Output of a DFT surrogate for real and hypothetical materials (not first-principles results).

Calculations on melt-quenched amorphous Si0.54Al0.46O1.77 with an ML model of a learned potential yield a density of 2.4 g/cc.
Calculations on Cs2NdBiTe4 (Pmma) with ML-r2SCAN meta-GGA yield a shear elastic modulus of 14 GPa.
With ML-r2SCAN with HSE06 band edges, we obtain for the F-terminated diamond (100)/TiC interface (remark: this method failed a lab check) a Φ_Bn of 1.4 eV.
Calculations on Lu4NaPu3O8 (P-6) with ML-r2SCAN meta-GGA yield a predicted E_g of 0.0 eV.
Calculations on an a-Y0.8Ta0.2O1.7/GaSb gate stack with ML-r2SCAN with hybrid band edges (remark: a learned potential made the glass; this method failed a lab check) yield an electron injection barrier of 2.1 eV.
With ML-r2SCAN+rVV10, we obtain for Sr5TaAlBiSb4 (Cmc2_1) a predicted E_g of 0.0 eV.
With ML-r2SCAN+rVV10, we obtain for ML WS2 in contact with TiS2 an unrelaxed work of separation W_sep of 0.3 J/m2.
With ML-r2SCAN+rVV10 with HSE06 band edges, we obtain for RuAl (111) [Pm-3m] deposited on BiInO3 (100) [Pna2_1], coincidence cell 3 (remark: this method failed a lab check) a Φ_Bn of 1.8 eV.
Calculations on melt-quenched amorphous Nb0.53Ba0.24Sr0.23O1.8 with ML-r2SCAN+rVV10 (remark: a learned potential made the glass) yield a Young modulus of 54 GPa.
With ML-r2SCAN+rVV10, we obtain for ML SnS in contact with ZrSiSe an unrelaxed work of separation W_sep of 0.3 J/m2.
With ML-r2SCAN, quasi-harmonic to first order, we obtain for ZrNb2 (P4/nmm) an α_V/3 at room temperature (r2SCAN) of 7 10⁻⁶/K.
With ML-r2SCAN meta-GGA, we obtain for the (10-14) surface of Ba2Ge3Si (R32) (from the bulk band edges) an IP of 3.5 eV.
Calculations on the NaTa0.5Nb0.5O3–Ba0.5Sr0.5TiO3 heterointerface (substrate: LaGaO3(001)) with an ML model of a dielectric-dependent hybrid + SOC (remark: this method failed a lab check) yield a conduction band step from NaTa0.5Nb0.5O3 to Ba0.5Sr0.5TiO3 of -0.1 eV.
With ML-r2SCAN meta-GGA, we obtain for crystalline TiWN2 in contact with a-SiO2 (remark: a learned potential made the glass) an unrelaxed work of separation of 1.1 J/m2.
Calculations on the (010) surface of NaLuCl4 (Pbcn) (from the bulk band edges) with ML-r2SCAN+rVV10 yield an IP of 7.9 eV.
With ML-r2SCAN meta-GGA, we obtain for a-Co0.59Ta0.26Fe0.15 (remark: a learned potential made the glass) a density of 11.8 g/cc.
With ML-r2SCAN+rVV10, we obtain for Bi8Mo7Te14S12 (P1) a ΔH_f of -0.5 eV per atom.
With ML-HSE06 hybrid DFT, we obtain for LiTaCoIn (Cmm2) a predicted E_g of 1.2 eV.
Calculations on Sr3In2O6 (I4/mmm) with ML-r2SCAN meta-GGA yield an ion-clamped dielectric constant (r²SCAN) of 3.9.
Calculations on a Mg_Ga center in Ba4Ga2O7 (P2_1/c) (growth conditions giving the lowest defect formation energy) with ML-r2SCAN with HSE06 band edges (remark: further charges may be stable) yield a defect formation energy at mid-gap of -0.2 eV.
With ML-r2SCAN+rVV10 with HSE06 band edges, we obtain for Sn(100) on CaF2(111) (fluorite structure) a Φ_Bn of 3.9 eV.
Calculations on the (10-14) surface of Ga2RuC (R-3m) with ML-GGA-PBEsol yield a work function Φ of 4.4 eV.
Calculations on Sr2Sn3O8 (C2/m) with ML-r2SCAN+U yield a predicted E_g of 3.0 eV.
Calculations on ML h-BN in contact with Co (10-10) with ML-r2SCAN+rVV10 yield an unrelaxed work of separation W_sep of 0.5 J/m2.
Calculations on ML MoSi2N4 in contact with NbC (100) with ML-r2SCAN+rVV10 yield an unrelaxed work of separation W_sep of 0.5 J/m2.
Calculations on ML α-In2Se3 (octahedral In down) in contact with Ag (100) with ML-r2SCAN+rVV10 yield an unrelaxed work of separation W_sep of 0.9 J/m2.
Calculations on NaLi2CrF6 (C2/c) with ML-r2SCAN+U yield an electron effective mass m* of 14 m_0.
With ML-r2SCAN+rVV10, we obtain for amorphous Ga52Bi48 oxide (remark: a learned potential made the glass) an E_form of -1.6 eV per atom.
With ML-r2SCAN+rVV10, we obtain for C6H18I4N2Pb (P2_1/c) a shear elastic modulus of 6 GPa.
Calculations on melt-quenched amorphous Bi0.36Sb0.34Se0.3 with ML-r2SCAN meta-GGA (remark: a learned potential made the glass) yield a dielectric constant κ (static) of 40.
Calculations on RbMgAlS3 (Cmcm) with ML-r2SCAN+rVV10 yield a mean κ_lat at room temperature with no phonon–isotope scattering (r2SCAN phonon BTE) of 2.7 W m-1 K-1.
Calculations on ML arsenene in contact with Pt (111) with ML-r2SCAN+rVV10 yield an unrelaxed work of separation W_sep of 1.9 J/m2.